Q: What does ML-r2SCAN give for Ti6AgZn [#139]?
A: The hydrostatic bulk modulus is 111 GPa.